Machine-learning estimates, not calculations

We ran ML-HSE06 on substitutional arsenic on the oxygen sublattice paired with germanium replacing an aluminum atom in α-Al2O3 and found that its charge-neutral pair binding energy is 3.91 eV.

When a single Zn atom replacing S with the Fe interstitial as its nearest neighbour in zinc-blende ZnS [F-43m] is calculated with estimated HSE06, the binding energy for Zn_S(0) + Fe_i(0) → Zn_S–Fe_i(0) is 1.14 eV.

When Cu on La's site next to N on O's site in hexagonal La2O3 is calculated with ML-predicted HSE06, the binding energy (positive if they attract) (Cu_La(0) + N_O(+4) → Cu_La–N_O(+4)) is 2.42 eV.

When the +2 state of interstitial Zr atoms in BeO [P63mc] (wurtzite) is calculated with surrogate HSE06, the hopping barrier for long-range diffusion is 1.69 eV.

When the nearest-neighbour pair of one P atom in place of a host Ga atom and Fe on the Ga sublattice in β-Ga2O3 is calculated with estimated HSE06, the neutral complex dissociation energy is 0.42 eV.

We ran estimated HSE06 on a complex of substitutional F on the O sublattice and a F_i interstitial in wurtzite ZnO and found that its binding energy, neutral complex from neutral partners is 3.03 eV.

We ran ML-predicted HSE06 on the P_Si-Na_i pair in quartz (SiO2) [P3221] and found that its association energy for P_Si(-1) + Na_i(+1) → P_Si–Na_i(0) is 1.98 eV.

We ran ML-estimated HSE06 on Be at an interstitial site and Nb on the In sublattice on neighbouring sites in ZB InP and found that its binding energy (positive if they attract) (Nb_In(0) + Be_i(+2) → Nb_In–Be_i(+2)) is 0.51 eV.

We ran ML-predicted HSE06 on Na substituting for Hf in the first coordination shell of N substituting for O in monoclinic HfO2 and found that its binding energy (positive if they attract) (N_O(-1) + Na_Hf(-3) → N_O–Na_Hf(-4)) is -1.07 eV.

When Cd on Al's site next to Ti on Al's site in cubic AlAs is calculated with ML-estimated HSE06, the complex binding energy, Cd_Al(-1) + Ti_Al(+1) → Cd_Al–Ti_Al(0) is 0.42 eV.

When a nearest-neighbor pair of substitutional titanium on the tungsten sublattice and rhenium substituting for tungsten in bulk 2H-WSe2 is calculated with estimated HSE06 (remark: shallow levels aren't counted), the 0/-1 thermodynamic level (from VBM) is 0.28 eV.

We ran estimated HSE06 on a complex of Na on the Ga sublattice and Sn at a site normally held by Ga at nearest-neighbour separation in alpha-GaN and found that its binding energy (positive if they attract) (Na_Ga(-1) + Sn_Ga(+1) → Na_Ga–Sn_Ga(0)) is 0.6 eV.

When W on interstitial sites with charge +3 in CdTe (zinc-blende) is calculated with ML-predicted HSE06, the energy barrier for diffusion (excluding formation) is 1.37 eV.

When As interstitial [-1] in Sc2O3 [Ia-3] (bixbyite) is calculated with surrogate r2SCAN, the energy barrier for diffusion (excluding formation) is 1.17 eV.

When the Mo_Ti-Na_Ti complex in rutile TiO2 [P42/mnm] is calculated with estimated HSE06 (remark: shallow levels aren't counted), the -1/-2 level, VBM-referenced is 2.53 eV.

We ran ML-HSE06 on Cl in place of one O atom next to Y substituting for Si in zircon-type HfSiO4 and found that its binding energy (positive if they attract) (Cl_O(-1) + Y_Si(-1) → Cl_O–Y_Si(-2)) is 0.23 eV.

When a complex of C substituting for O and Ta on the Zr site in zircon-type ZrSiO4 is calculated with estimated HSE06, the binding energy (positive if they attract) (C_O(-2) + Ta_Zr(+1) → C_O–Ta_Zr(-1)) is 1.73 eV.

We ran ML-predicted HSE06 on the Co_i-Cr_i pair in quartz-type GeO2 and found that its binding energy evaluated at the host's own trapped hole's level is -1.89 eV.

We ran estimated HSE06 on an interstitial H atom paired with the Cl_Si substitutional defect at nearest-neighbour distance in 3C-SiC and found that its binding energy of the complex formed via Cl_Si(0) + H_i(+1) → Cl_Si–H_i(+1) is 2.17 eV.

We ran ML-estimated HSE06 on a complex of a single Se atom replacing N and Al substituting for Si at nearest-neighbour separation in β-Si3N4 and found that its charge-conserving binding energy for Al_Si(0) + Se_N(+1) → Al_Si–Se_N(+1) is 0.4 eV.

We ran estimated HSE06 on interstitial Cl next to interstitial K in monoclinic ZrO2 (remark: shallow levels aren't counted) and found that its +1/0 ionization level above the VBM is 3.32 eV.

We ran ML-HSE06 on a complex of substitutional As on the Sn sublattice and Ca on the Sn site in cassiterite (SnO2) (remark: shallow levels aren't counted) and found that its thermodynamic charge transition level (+1/0) from the valence band is 0.57 eV.

We ran surrogate HSE06 on Sn at an Al site next to a Li_i interstitial in wurtzite AlN and found that its equilibrium binding energy at the valence band's top is -0.5 eV.

We ran estimated HSE06 on Ga at a site normally held by Si with Ag occupying one Si site as its nearest neighbour in diamond cubic Si (remark: shallow levels aren't counted) and found that its CBM-referenced depth of ε(+1/0) is 1.02 eV.